# ML estimates

Calculations on LiCaBeSiN₃ in C2/m with ML-r²SCAN yield a static k value of 14.
Calculations on AcNbCu₂F₁₀ in P2₁ with ML-r2SCAN and HSE06 yield a static k value of 9.
With ML-r2SCAN and HSE06, we obtain for NiLiF₆ in P1̄ a static k value of 6.5.
Calculations on KAsO2F2 in P21 with ML-r²SCAN yield a static k value of 5.3.
Calculations on scandium pyrogermanate in P1̄ with ML-r2SCAN, with HSE06's ε∞ yield a static k value of 13.
Calculations on Si₃As₄ in P4̄3m with ML-r²SCAN yield a static k value of 14.
With ML-r²SCAN, we obtain for KH₂VO₂ in C2/c a static k value of 7.
Calculations on Ca₅Y₈Mn₄O₂₁ in P1̄ with ML-r2SCAN+U and HSE06 yield a static k value of 16.